Estimates, from a fitted model

Table. ML-estimated bandgap [eV].
NIO<sub>3</sub> = 3.1
Ag<sub>0.2</sub>Tl<sub>1.8</sub>Hg<sub>3</sub>Se<sub>4</sub> = 1.4
HfGaAgSe<sub>4</sub> = 1.4
AlCsK<sub>2</sub>As<sub>2</sub> = 1.4
Mn<sub>3</sub>As<sub>6</sub>O<sub>11</sub> = 3.2
Ag3SBr0.52I0.48 = 1.0
InAlSe<sub>4</sub>Ag<sub>2</sub> = 1.9
ZnNa<sub>2</sub>GeSe<sub>4</sub> = 2.4
LaTmSe3 = 1.5
Na2KSbS3 = 2.6
EuTb<sub>1.92</sub>Ce<sub>0.08</sub>S<sub>4</sub> = 1.7
Mn<sub>0.97</sub>Cd<sub>0.03</sub>Se = 3.1
Pb<sub>3</sub>PdSc<sub>2</sub>S<sub>7</sub> = 1.1
TmCsGeS<sub>4</sub> = 3.2
Dy1.8Y0.2Ge2O7 = 5.3
SnInS<sub>3</sub> = 1.4
GaYNd<sub>4</sub>O<sub>9</sub> = 5.0
copper(II) iodide (CuI<sub>2</sub>) (R-3m) = 1.5
EuH<sub>2</sub>NO<sub>5</sub> = 3.4
BaBiTe<sub>2.97</sub>Se<sub>0.03</sub> = 0.33
K2NaScC3I18 = 2.2
Ba<sub>2</sub>S<sub>3</sub>O<sub>5</sub> = 4.6
KBa<sub>0.99</sub>Sr<sub>0.01</sub>NbO<sub>4</sub> = 5.0
Rb<sub>0.1</sub>Cs<sub>0.9</sub>PbI<sub>3</sub> = 1.8
Ru<sub>0.26</sub>Os<sub>0.74</sub>Se<sub>2</sub> (Pa-3) = 1.0
KBi<sub>2.3</sub>In<sub>0.7</sub>S<sub>5</sub> = 1.4
Ag<sub>2</sub>YBaSbTe<sub>5</sub> = 0.9
Tl<sub>4</sub>Sn<sub>4.75</sub>Ge<sub>0.25</sub>Sb<sub>8</sub>Se<sub>24</sub> = 1.0
LiZn2B3S7 = 3.4
Pr<sub>3</sub>AsS<sub>5</sub>Cl<sub>2</sub> = 2.7
AlAs0.87P0.13 (F-43m) = 2.1
Li<sub>2</sub>Al<sub>1.6</sub>Ga<sub>0.4</sub>GeO<sub>6</sub> = 6.0